- Cu3Au(111)/monolayer antimonene junction: ML-r2SCAN+rVV10 unrelaxed separation energy per unit area 1.13 J/m^2
- Ag4TcTiF12 [P-31c]: ML-HSE06 estimated electronic band gap 3.51 eV
- IrRu2O7 [P21/c], neutral missing ruthenium atom, ruthenium chemical potential at its upper limit: ML-r2SCAN+rVV10 defect formation enthalpy ΔH_f 5.64 eV
- Pd2InMo [P42/mnm], (111) face: ML-r2SCAN+rVV10 surface energy σ 1.86 J/m^2
- orthorhombic MoO3(100) grown on cubic Gd3Ga5O12(110): ML-r2SCAN+rVV10 with HSE06 band edges (remark: 4f levels left out) band offset VBM(MoO3) − VBM(Gd3Ga5O12) -1.66 eV
- MoNb2Mg4O12 [R-3]: ML-r²SCAN (remark: without LO-TO splitting) highest-frequency Γ mode without LO–TO splitting 855 1/cm
- LiTlThCl6 [P-31c], (21-30) surface: ML-r2SCAN+rVV10 surface energy σ 0.20 J/m^2
- Zn2CuSr [Cmcm], (130) face: ML-r²SCAN E_vac − E_F 3.18 eV
- Ca2N (2L): ML-r2SCAN+rVV10 (remark: this method failed a lab check) work of separation 0.504 J/m^2
- Hf2Ga3/Si(110), with Ga segregated at the interface: ML-r2SCAN with HSE06 band edges (remark: this method failed a lab check) φ_Bn 0.45 eV
- OsCo5 [P-62m]: ML-r²SCAN E_form 0.15 eV per atom
- Sn2Tl3I7 [Pbam]: ML-r2SCAN+rVV10 electron band mass 0.39 m₀